Surrogate-model predictions

Crystal  Theory  Remark  Result
P63/mmc Mo2GaC(0001) on P63/mmc Tc(0001)  ML-r²SCAN+rVV10  -  work of separation per unit area 5.54 J/m2
KMnF3 (100)/cubic CdS (100)  ML-r²SCAN+rVV10  -  work of separation per unit area 0.91 J/m2
BiOCl (001)/ScPtSb (100)  ML-r²SCAN+rVV10  -  work of separation per unit area 0.56 J/m2
InNbO4 (110)/CaTiO3 (100)  ML-r²SCAN+rVV10  -  work of separation per unit area 1.76 J/m2
Ce (111) coating on WSi2 (110)  ML-r²SCAN+rVV10  this method has passed no lab check, and failed one on pairs that react  interface separation energy 3.08 J/m2
Ag (111)/NbPd3 (101)  ML-r²SCAN+rVV10  -  work of separation per unit area 2.85 J/m2
CuInSe2 (101)/AgGaSe2 (101)  ML-r²SCAN+rVV10  -  work of separation per unit area 0.74 J/m2
Fm-3m Co2MnSi(110) on Pm-3m YPt3(110)  ML-r²SCAN+rVV10  -  work of separation per unit area 4.32 J/m2
CoSi (111)/RbCaF3 (100)  ML-r²SCAN+rVV10  this method failed a lab check: work of separation  work of separation per unit area 0.88 J/m2
Pnma ThS2(100) on P4/nmm BaHCl(101)  ML-r²SCAN+rVV10  -  work of separation per unit area 0.8 J/m2
NbSi2 (0001)/PdCoO2 (01-15)  ML-r²SCAN+rVV10  -  work of separation per unit area 3.41 J/m2
MgBr2 (0001)/TeO2 (110)  ML-r²SCAN+rVV10  -  work of separation per unit area 0.17 J/m2
Fm-3m NaCl(100) on P31c Ge3N4(10-10)  ML-r²SCAN+rVV10  -  work of separation per unit area 0.81 J/m2
ZrB2 (11-20)/Rh2P (100)  ML-r²SCAN+rVV10  -  work of separation per unit area 5.52 J/m2
GaSb (111)A/ZnTe (111)A  ML-r²SCAN+rVV10  -  work of separation per unit area 0.9 J/m2
SrCaSi (100)/TcP3 (100)  ML-r²SCAN+rVV10  -  work of separation per unit area 1.44 J/m2